AlUN3 (R-3c) by ML-DFT-r2SCAN => m$_{h}$ 1.00 m₀
N$_{2}$OZn$_{2}$Zr (C2/m, #12) by ML-DFT-r2SCAN => m$_{h}$ 0.99 m₀
Cu$_{2}$Mg$_{5}$Te$_{16}$Zn$_{10}$ (I$\bar{4}$2m, #121) by ML-DFT-r2SCAN => m$_{h}$ 0.84 m₀
CrI2F (Immm) by ML-r²SCAN+rVV10 => m$_{h}$ 0.61 m₀
BSe$_{3}$Tl (Cc, #9) by ML-DFT-r2SCAN => m$_{h}$ 1.08 m₀
ZrTiS4 (P2/m) by ML-r²SCAN+rVV10 => m$_{h}$ 0.52 m₀
Br$_{8}$CoMg$_{2}$Zn (R$\bar{3}$m, #166) by ML-r²SCAN+U+rVV10 => m$_{h}$ 2.38 m₀
Ga$_{2}$Na$_{3}$O$_{12}$Pd$_{3}$Rh (Imma, #74) by ML-DFT-r2SCAN => m$_{h}$ 4.1 m₀